Estimated by a model fitted to DFT

surrogate HSE06 predicts that K in place of one In atom next to a Li atom at an interstitial site in bixbyite In2O3 [Ia-3] has an energy released by the reaction K_In(-2) + Li_i(+1) → K_In–Li_i(-1) of 1.05 eV.